Estimates, from a fitted model

Columns: ML-estimated Young's modulus [GPa]; ML-estimated bulk modulus K [GPa]; ML-estimated Debye temperature θ_D [K]; ML-estimated thermal conductivity [W/m·K]
CrNiSn 123 108 310 6.1
GeHAuN7 23.1 16.0 209 3.39
GaGeH6N 21.6 12.0 265 2.86
Zr6AlSiC4 280 156 571 19.2
Ti$_7$Ir$_6$ 240 236 337 18.2
cubic YZrP (space group F$\bar{4}$3m, #216) 146 98 340 14.6
SbTaTi2O8 185 134 469 1.84
AlSe 45.1 30.1 243 14.3
Er0.95Yb0.05 65 43.5 182 9.2
AlFe$_2$B 258 192 614 13.8
Yb1.67Sc0.33Si2O7 191 153 510 3.96
Ag$_2$S$_3$ 29.3 32.3 180 0.71
Rh3N 266 263 398 22.0
Ti$_2$Mn$_3$ 184 127 444 16.7
Ta$_{0.96}$Cr$_{0.04}$C 502 345 585 40.0
orthorhombic Ag$_2$Se$_{0.99}$S$_{0.01}$ (space group P2$_1$2$_1$2$_1$, #19) 38.9 69 163 0.351
Ti2LiN 167 110 535 26.6
Cr2GeO4 170 133 496 3.61
Sc$_3$Ge$_2$ 161 92 419 3.29
Mg3Sb1.5Bi0.441Ge0.049Te0.01 39.3 42.3 210 1.24
MgAs 76 54 323 2.34
Fe0.25Mn0.75 187 118 426 12.8
Ta$_{0.74}$Zr$_{0.26}$Co 199 208 327 18.7
Mo$_{0.3}$V$_{0.7}$ 141 206 379 41.8